Learned estimates of DFT results for possibly hypothetical materials (not first-principles results).

Compound  Symmetry  Functional  Square root of the mean-square Fermi velocity [×10⁵ m/s]
AgCu2Sn2  C2/m  ML-DFT (r2SCAN)  10.2
Mg3ZnGa  P1  ML-DFT (r2SCAN)  8.0
Cu4AgAu  F-43m  ML-DFT (r2SCAN)  8.9
Zr4ZnO2Te  P-6m2  ML-DFT (r2SCAN)  3.91
NbAs2Zn  F-43m  ML-DFT (r2SCAN)  4.62
HfVAs  Pnma  ML-DFT (r2SCAN)  3.22
RaPtBi  P63/mmc  ML-DFT (r2SCAN)  4.39
Y2FeCa3Ge4  I4/mmm  ML-DFT (r2SCAN)  2.57
Ba2IrPt4Sb3  P-4m2  ML-DFT (r2SCAN)  4.07
BaAg4Sn12  Amm2  ML-DFT (r2SCAN)  6.32
Zr3Sc4Ga5FeNi7  Cm  ML-DFT (r2SCAN)  2.10
Y2Hf6Ti3Nb3Rh2  I4/mmm  ML-DFT (r2SCAN)  2.71